Machine-learning estimates, not calculations

With surrogate r2SCAN+rVV10, we obtain for Pnma SrRuO3(100) on Pm-3m ScAl3(110) an interfacial work of separation of 3.28 J/m^2.

Calculations on PdTe2 (0001) [P-3m1]/Hf5Al3N (0001) [P6_3/mcm] with surrogate r2SCAN+rVV10 yield an interfacial work of separation of 2.37 J/m^2.

Calculations on Tl (0001) deposited on rock salt-structured LiF (110) with surrogate r2SCAN+rVV10 (remark: this method failed a lab check: a work of adhesion's change between two substrates) yield an interfacial work of separation of 0.35 J/m^2.

With surrogate r2SCAN+rVV10, we obtain for Ti5Te4 (110) [I4/m]/SrMg2N2 (10-11) [P-3m1] (remark: this method failed a lab check: work of separation) an interfacial work of separation of 1.15 J/m^2.

Calculations on Fm-3m Na2S(111) on R-3m GaGeTe(0001) with surrogate r2SCAN+rVV10 yield an interfacial work of separation of 0.22 J/m^2.

With surrogate r2SCAN+rVV10, we obtain for ZrS3 (001) [P2_1/m]/NaTmS2 (10-14) [R-3m] an interfacial work of separation of 0.34 J/m^2.

Calculations on I4/mmm SrGa4(112) on Fm-3m CaSe(100) with surrogate r2SCAN+rVV10 (remark: this method failed a lab check: work of separation) yield an interfacial work of separation of 0.72 J/m^2.

Calculations on Pb (001) deposited on Al-terminated 211 MAX-structured Ti2AlC (0001) with surrogate r2SCAN+rVV10 (remark: this method has passed no lab check, and failed one on pairs that react) yield an interfacial work of separation of 1.16 J/m^2.

With surrogate r2SCAN+rVV10, we obtain for ZnGa2S4 (100) [I-4]/SnO (001) [P4/nmm] an interfacial work of separation of 0.29 J/m^2.

With surrogate r2SCAN+rVV10, we obtain for TbAs (100) [Fm-3m]/LaSF (001) [P4/nmm] (remark: this method failed a lab check: work of separation) an interfacial work of separation of 1.19 J/m^2.

With surrogate r2SCAN+rVV10, we obtain for MgRh2O4 (100) [Fd-3m]/RuSe2 (100) [Pa-3] an interfacial work of separation of 1.91 J/m^2.

Calculations on Sr (001) deposited on rhenium diboride-structured ReB2 (10−10) with surrogate r2SCAN+rVV10 (remark: this method has passed no lab check, and failed one on pairs that react) yield an interfacial work of separation of 2.35 J/m^2.

With surrogate r2SCAN+rVV10, we obtain for Cu2SiSe3 (010) [Cc]/CuGaS2 (110) [I-42d] an interfacial work of separation of 1.17 J/m^2.

Calculations on P63/mmc Cd(10-11) on Pm-3n W(111) with surrogate r2SCAN+rVV10 yield an interfacial work of separation of 3.18 J/m^2.

With surrogate r2SCAN+rVV10, we obtain for CoSn2 (110) [I4/mcm]/WC (10-10) [P-6m2] an interfacial work of separation of 2.89 J/m^2.

Calculations on Fm-3m LaSb(100) on I41/amd Mg2NF(001) with surrogate r2SCAN+rVV10 (remark: this method failed a lab check: work of separation) yield an interfacial work of separation of 0.7 J/m^2.

Calculations on YMg (110) [Pm-3m]/Y3Ge5 (010) [Fdd2] with surrogate r2SCAN+rVV10 yield an interfacial work of separation of 1.97 J/m^2.

With surrogate r2SCAN+rVV10, we obtain for TaC (100) [Fm-3m]/TiB2 (10-12) [P6/mmm] an interfacial work of separation of 3.38 J/m^2.

Calculations on I4/m Ta4N5(001) on Pm-3m MgAg(100) with surrogate r2SCAN+rVV10 yield an interfacial work of separation of 1.74 J/m^2.

Calculations on HfO2 (001) [Pbca]/BaBr2 (100) [Pnma] with surrogate r2SCAN+rVV10 yield an interfacial work of separation of 0.83 J/m^2.

With surrogate r2SCAN+rVV10, we obtain for ScS (100) [Fm-3m]/V3Si (100) [Pm-3n] an interfacial work of separation of 1.92 J/m^2.

Calculations on Os (10-10) [P6_3/mmc]/Ta2B (211) [I4/mcm] with surrogate r2SCAN+rVV10 yield an interfacial work of separation of 6.19 J/m^2.

With surrogate r2SCAN+rVV10, we obtain for Ba2Nb5O9 (001) [P4/mmm]/SrZrO3 (010) [Pnma] (remark: this method failed a lab check: work of separation) an interfacial work of separation of 2.56 J/m^2.

Calculations on NiAl (110) [Pm-3m]/YZn (110) [Pm-3m] with surrogate r2SCAN+rVV10 yield an interfacial work of separation of 2.77 J/m^2.

With surrogate r2SCAN+rVV10, we obtain for CaHBr (001) [P4/nmm]/SrTiO3 (110) [Pm-3m] an interfacial work of separation of 0.33 J/m^2.

With surrogate r2SCAN+rVV10, we obtain for Fm-3m Co(110) on Pnma CaH2(100) (remark: this method failed a lab check: work of separation) an interfacial work of separation of 2.29 J/m^2.

Calculations on TiRu (100) [Pm-3m]/CdZnTe2 (112) [P-4m2] [zincblende (110)] with surrogate r2SCAN+rVV10 (remark: this method failed a lab check: work of separation) yield an interfacial work of separation of 2.21 J/m^2.

With surrogate r2SCAN+rVV10, we obtain for P63/mcm Sc5Si3(0001) on P6422 TaSi2(0001) an interfacial work of separation of 3.13 J/m^2.

With surrogate r2SCAN+rVV10, we obtain for Yb (100) [Fm-3m]/Co2AlSi2 (01-11) [P-3m1] an interfacial work of separation of 2.42 J/m^2.

Calculations on P-3m1 TiSe2(0001) on P63/mmc NiAs(10-11) with surrogate r2SCAN+rVV10 yield an interfacial work of separation of 1.02 J/m^2.

Calculations on TiSi2 (111) [Fddd]/Pd (100) [Fm-3m] with surrogate r2SCAN+rVV10 yield an interfacial work of separation of 4.38 J/m^2.

Calculations on SrTl (110) [Pm-3m]/V2C (010) [Pbcn] with surrogate r2SCAN+rVV10 yield an interfacial work of separation of 2.4 J/m^2.